- ScV2O4 (space group Cmmm), (130) surface: ML-r2SCAN+rVV10 work function 2.86 eV
- Bi2BaO4 (space group Cmcm, orthorhombic): ML-r2SCAN+rVV10 estimated band gap 1.43 eV
- Co2Ni5 (1 0 1) surface (space group C2/c, monoclinic): an ML model of the study of adsorption in HSE06+D4 (starting from r2SCAN's structures) adsorption energy of H by HSE06+D4 -0.71 eV
- AlGaAs2(001)/RhSn interface: ML-DFT (r2SCAN) interface energy 0.94 J/m²
- PdMg2Si2 (space group C2/m, monoclinic): ML-DFT (r2SCAN) plasma frequency 4.69 eV
- chalcopyrite ZnSiSb2, migration of the Zn interstitial, ion charge: 2, path: the easiest: ML-HSE06 on a learned potential's paths migration barrier 0.34 eV
- monolayer SnSe2/Cu(111) interface: ML-r2SCAN+rVV10 unrelaxed work of separation 1.80 J/m²
- β-Al1.5In0.25Ga0.25O3/β-AlGaO3 interface, coherently strained to (010)-oriented β-Al0.75Ga1.25O3: an ML model of a dielectric-dependent hybrid + SOC (remark: this method failed a lab check) electron barrier from the first layer into the second 0.17 eV
- KMn5Se6O18 (space group C2/c, monoclinic): ML-r2SCAN+U shear modulus 23.7 GPa
- Mg3Sb2 (space group P-3m1), Al on Mg's site: ML-r2SCAN+rVV10 with HSE06 band edges (remark: further charges may be stable) transition level above valence band (+1/0) 0.60 eV
- non-crystalline Se0.71Sb0.17Te0.07As0.05: ML-hybrid DFT (HSE06) (remark: a learned potential made the glass) estimated gap without tail states 1.55 eV
- molybdenum (Mo), dilute solid solution of aluminum: ML-DFT (r2SCAN) heat of solution from its element -0.65 eV
- amorphous Si32K25B22Al21 oxide: ML-DFT (r2SCAN) (remark: a learned potential made the glass) static dielectric constant 5.48
- CuNiZr (space group I4mm, tetragonal): ML-DFT (r2SCAN) bulk modulus 154 GPa
- Cs2NaCrO4 (space group P21): ML-r2SCAN+U mean electron mass 15.6 m_e
- Mg4Sn7SO20 (space group Cmc21): ML-DFT (r2SCAN) (remark: without LO-TO splitting) top optical phonon 855 cm-1
- non-crystalline SiTiOx (Si:Ti = 55:45): ML-r2SCAN+rVV10 (remark: a learned potential made the glass) density 2.78 g/cm³
- Ta0.6Sc0.4O2.1/monolayer MoS2 interface: ML-r2SCAN with hybrid band edges (remark: a learned potential made the glass; this method failed a lab check) electron barrier 1.64 eV
- SrAsP2 (space group C2/m, monoclinic), phosphorus–arsenic anti-site defect pair, charge: 0: ML-r2SCAN+rVV10 energy to exchange two nearby atoms 0.20 eV
- amorphous As46Ga25S29: ML-r2SCAN+D3 (remark: a learned potential made the glass) formation energy -0.29 eV/atom
- Co impurity in Pt at T = 400 K: ML-DFT (r2SCAN) free energy of segregation to grain boundaries 0.04 eV
- MgO(100)/polar orthorhombic ZrO2(110) heterojunction: ML-r2SCAN+rVV10 with HSE06 band edges valence offset (film less substrate) 0.09 eV
- Si4Sn2Ge6SeS3 (space group P-1), at 300 K: ML-DFT (r2SCAN) isotopically pure lattice thermal conductivity 6.5 W/(m K)
- Ge impurity in Ni at T = 800 K: ML-DFT (r2SCAN) free energy of segregation to grain boundaries -0.36 eV